* NiTi2O5(110) surface (Cmcm), from the bulk band edges: ML-r2SCAN+U valence band maximum below the vacuum level 6.52 eV
* Rb4OIBr(310) surface (Cmcm), from the bulk band edges: ML-r²SCAN valence band maximum below the vacuum level 2.46 eV
* Ag2GeSe2S(100) surface (Cmc2_1), from the bulk band edges: ML-r2SCAN+rVV10 valence band maximum below the vacuum level 5.47 eV
* RaWO4(105) surface (I4_1/a), from the bulk band edges: ML-r²SCAN valence band maximum below the vacuum level 7.30 eV
* Na2LiAlP2(011) surface (Ibam), from the bulk band edges: ML-HSE valence band maximum below the vacuum level 4.50 eV
* CaZn2F6(11-2) surface (C2/m), from the bulk band edges: ML-r²SCAN valence band maximum below the vacuum level 8.39 eV
* K37TcSe14I13(012) surface (Fmmm), from the bulk band edges: ML-r2SCAN+rVV10 valence band maximum below the vacuum level 3.15 eV
* La2PtO5(001) surface (I4/m), from the bulk band edges: ML-r²SCAN valence band maximum below the vacuum level 4.62 eV
* C8H4N4O2Sn(001) surface (C222_1), from the bulk band edges: ML-HSE valence band maximum below the vacuum level 7.00 eV
* BiNbO4 (P-1), (001) surface, from the bulk band edges: ML-HSE valence band maximum below the vacuum level 7.54 eV
* SiSF8(11-20) surface (R3m), from the bulk band edges: ML-r²SCAN valence band maximum below the vacuum level 9.25 eV
* Li4TiF7(010) surface (Imm2), from the bulk band edges: ML-r2SCAN+U valence band maximum below the vacuum level 4.61 eV
* Ca2Hf3O8(131) surface (C2/m), from the bulk band edges: ML-r²SCAN valence band maximum below the vacuum level 6.88 eV
* CaMg2Sb2(10-12) surface (P-3m1), from the bulk band edges: ML-HSE valence band maximum below the vacuum level 4.17 eV
* KNaCo2Cl8(001) surface (I4_1/a), from the bulk band edges: ML-r²SCAN valence band maximum below the vacuum level 7.62 eV
* K2PtBr6(111) surface (Fm-3m), from the bulk band edges: ML-HSE valence band maximum below the vacuum level 6.95 eV
* La2CdIrS6(100) surface (P2_1/c), from the bulk band edges: ML-HSE valence band maximum below the vacuum level 5.55 eV
* Ag2CdSnSeS3(010) surface (Cm), from the bulk band edges: ML-r²SCAN valence band maximum below the vacuum level 5.96 eV
* AgScO2(20-21) surface (P6_3/mmc), from the bulk band edges: ML-r²SCAN valence band maximum below the vacuum level 5.12 eV
* Tl3PS4 (Pnma), (201) surface, from the bulk band edges: ML-r²SCAN valence band maximum below the vacuum level 5.28 eV
* Ga2S3(100) surface (P2_1/c), from the bulk band edges: ML-HSE valence band maximum below the vacuum level 6.94 eV
* Sr3Ti2O7(010) surface (Fmm2), from the bulk band edges: ML-r²SCAN valence band maximum below the vacuum level 4.07 eV
* ZnMg2P2(312) surface (Fm-3), from the bulk band edges: ML-r²SCAN valence band maximum below the vacuum level 4.41 eV
* Cs2Pd3(P2O7)2(150) surface (Cmc2_1), from the bulk band edges: ML-r2SCAN+U valence band maximum below the vacuum level 6.29 eV